Values estimated by a neural network for known or invented materials:

Formula & Symmetry & System & Method & Remark & Result \\
\hline
R-3m RbLuSe2(0001) on Fd-3m Ge(111) & - & - & ML-r²SCAN+rVV10 with HSE06 band edges & - & valence band offset E$_v$(RbLuSe$_2$) − E$_v$(Ge) -0.20 eV \\
Ba$_5$Ni$_2$O$_9$ & I4/mmm & - & ML-PBEsol & - & room-temperature resistivity 59 uOhm cm \\
monolayer SnS2 on Sc(0001) & - & - & ML-r²SCAN+rVV10 & - & unrelaxed interfacial cleavage energy 8.99 J/m2 \\
hexagonal Ho (10$\bar{1}$0) on top of tetragonal GeO$_2$ (100) & - & - & ML-r²SCAN+rVV10 & this method failed a lab check & work of interfacial separation 5.18 J/m2 \\
ZrGaAlGe & Pm & migration of the Al vacancy, path: the easiest & ML-r²SCAN on a learned potential's paths & - & barrier height for migration 0.96 eV \\
melt-quenched amorphous Nb$_2$O$_5$-La$_2$O$_3$-HfO$_2$ (36.8 mol% La$_2$O$_3$ and 11.3 mol% HfO$_2$, balance Nb$_2$O$_5$) & - & - & ML-r²SCAN+rVV10 & a learned potential made the glass & volumetric mass density 5.57 g/cm³ \\
Sr3Sn on amorphous HfO2 & - & - & ML-r2SCAN & a learned potential made the glass & work of separation with slabs frozen at the interface geometry 2.51 J/m2 \\
LaPd$_5$/AlGaN$_2$ (10$\bar{1}$0) metal-semiconductor junction & - & - & ML-r2SCAN & - & interfacial energy 0.93 J/m2 \\